Estimates, from a fitted model

# ML-estimated band gap [eV]; ML-estimated formation enthalpy per atom [eV/atom]; ML-estimated thermal conductivity k [W m⁻¹ K⁻¹]; ML-estimated Debye temperature [kelvins]; ML-estimated compression modulus [GPa]
Cr$_{2}$W$_{0.5}$Te$_{0.5}$O$_{6}$ = 2.30, -2.06, 8.1, 586, 200
RbSb3(TeO6)2 = 3.76, -1.50, 2.12, 298, 56
Cs0.15K0.85F = 10.20, -2.94, 2.27, 291, 31
barium cadmium bismuth selenide Ba$_{0.92}$Cd$_{0.08}$Bi$_{2}$Se$_{4}$ = 0.69, -0.84, 0.54, 170, 36
Pr$_{1.8}$Gd$_{0.2}$SO$_{2}$ = 4.14, -3.58, 4.16, 361, 110
BaNiAs<sub>2</sub>O<sub>7</sub> = 3.60, -1.91, 2.20, 348, 60
Cu$_{0.9}$Ag$_{1.1}$HgSnS$_{4}$ = 1.00, -0.34, 1.02, 211, 59
niobium palladium sulfide Nb$_{2}$PdS$_{6}$ = 0.82, -0.90, 13.0, 269, 51
indium aluminum nitride In$_{0.7}$Al$_{0.3}$N = 2.01, -0.53, 21.8, 478, 150
rubidium nickel cobalt oxide Rb$_{2}$Ni$_{0.9}$Co$_{0.1}$O$_{2}$ = 2.39, -1.36, 1.52, 202, 29
GaSe$_{8}$Zr$_{4}$ = 0.62, -1.42, 1.16, 236, 62
Cs$_{3}$V$_{0.2}$P$_{0.8}$W$_{3}$O$_{13}$ = 3.06, -2.38, 1.19, 259, 56
Cl17N2Nb3Sr4 = 2.95, -1.99, 0.77, 206, 27
GdH$_{7}$Os$_{2}$Pd = 2.06, -0.29, 5.1, 313, 90
sodium zinc tin antimonide Na$_{2}$Zn$_{3}$Sn$_{2}$Sb$_{4}$ = 0.12, -0.23, 1.26, 184, 35
Ag$_{3}$Al$_{3}$GeSe$_{8}$ = 2.17, -0.65, 0.501, 207, 42
neodymium tungsten sulfide Nd$_{2}$W$_{3}$S$_{12}$ = 1.85, -1.05, 1.30, 221, 39
Sr$_{3}$N$_{0.828}$Ag$_{0.092}$O$_{0.06}$Sb (space group Pm$\bar{3}$m) = 1.15, -1.10, 1.34, 281, 48
barium manganese oxide Ba$_{2}$MnO$_{4}$ = 1.39, -2.68, 1.65, 342, 90
HfSe$_{1.6}$O$_{0.4}$ = 1.37, -1.91, 3.47, 209, 47
K1.88Na0.12Nd2Ti3O10 = 3.38, -3.29, 1.90, 504, 120
FeH4Br1.9Cl0.1O2 = 3.24, -1.00, 1.64, 254, 24
Ba$_{0.98}$F$_{0.02}$FeO$_{2.62}$ = 1.96, -2.40, 3.28, 384, 120
Al$_{0.06}$In$_{0.94}$GaCuS$_{3.5}$ = 2.01, -0.76, 2.10, 290, 60
Mn$_{3}$Te$_{0.99}$C$_{0.01}$O$_{6}$ = 2.69, -1.81, 3.46, 430, 130
Nd$_{6}$NiS$_{14}$Si$_{2}$ = 2.04, -1.84, 1.08, 299, 67
barium cerium copper selenide BaCeCuSe$_{3}$ = 1.71, -1.81, 0.98, 214, 46
La2Rh2S9I = 1.53, -1.13, 2.05, 267, 51
lithium arsenide LiAs$_{2}$ = 1.11, -0.37, 2.26, 287, 34
cesium rubidium sodium arsenide Cs$_{0.97}$Rb$_{0.03}$Na$_{2}$As = 0.72, -0.51, 0.77, 176, 20
ordered SrTe$_{0.75}$Se$_{0.25}$ = 3.51, -2.06, 3.77, 217, 39
SmCr$_{0.1}$Fe$_{2.9}$N$_{4}$O$_{12}$ = 2.26, -1.18, 2.54, 364, 67